Estimates, from a fitted model

material=Eu2TiO4, property=ML-estimated volume per atom, value=13.4 Å³